crystal; functional; remark; threshold shift [V]
(Mo,Tm)O_x-inserted amorphous SiO2/HfO2 (inserted cations: 50% Mo, 50% Tm); ML-r2SCAN meta-GGA; "a learned potential made the glass; this method failed a lab check; the HfO2 is largely crystalline"; -0.13
(Zr,Hg)O_x-inserted amorphous SiO2/HfO2 (inserted cations: 75% Zr, 25% Hg); ML-r2SCAN meta-GGA; "a learned potential made the glass; this method failed a lab check; the HfO2 is largely crystalline"; -0.46
(Po,Sc)O_x-inserted amorphous SiO2/HfO2 (inserted cations: 75% Po, 25% Sc); ML-r2SCAN meta-GGA; "a learned potential made the glass; this method failed a lab check; the HfO2 is largely crystalline"; -0.78
amorphous SiO2/HfO2 with an oxide layer of 50% Na and 50% Sm; ML-r2SCAN meta-GGA; "a learned potential made the glass; this method failed a lab check; the HfO2 is largely crystalline"; -1.12
(Ti,U)O_x-inserted amorphous SiO2/HfO2 (inserted cations: 50% Ti, 50% U); ML-r2SCAN meta-GGA; "a learned potential made the glass; this method failed a lab check; the HfO2 is largely crystalline"; -0.21
(Yb,Tb)O_x-inserted amorphous SiO2/HfO2 (inserted cations: 75% Yb, 25% Tb); ML-r2SCAN meta-GGA; "a learned potential made the glass; this method failed a lab check; the HfO2 is largely crystalline"; -0.31
(Nb,Nd)O_x-inserted amorphous SiO2/HfO2 (inserted cations: 75% Nb, 25% Nd); ML-r2SCAN meta-GGA; "a learned potential made the glass; this method failed a lab check; the HfO2 is largely crystalline"; -0.24
(Be,La)O_x-inserted amorphous SiO2/HfO2 (inserted cations: 50% Be, 50% La); ML-r2SCAN meta-GGA; "a learned potential made the glass; this method failed a lab check; the HfO2 is largely crystalline"; -0.35
amorphous SiO2/HfO2 with an oxide layer of 50% Na and 50% Pr; ML-r2SCAN meta-GGA; "a learned potential made the glass; this method failed a lab check; the HfO2 is largely crystalline"; -1.17
amorphous SiO2/HfO2 with a dipole layer of Ge oxide (3.6×10¹⁴ cations/cm²); ML-r2SCAN meta-GGA; "a learned potential made the glass; this method failed a lab check; the HfO2 is largely crystalline"; -0.06
amorphous SiO2/HfO2 with an oxide layer of 75% Ho and 25% Bi; ML-r2SCAN meta-GGA; "a learned potential made the glass; this method failed a lab check; the HfO2 is largely crystalline"; -0.49
(Ta,U)O_x-inserted amorphous SiO2/HfO2 (inserted cations: 75% Ta, 25% U); ML-r2SCAN meta-GGA; "a learned potential made the glass; this method failed a lab check; the HfO2 is largely crystalline"; -0.27